formula; space group; theory; spin polarisation at Fermi level [%]
Al3Ba9BeCu8Rh3; P2_1/m, No. 11; ML-r2SCAN; 3
CaCo8La7O24; Pm, No. 6; ML-r2SCAN+U; 95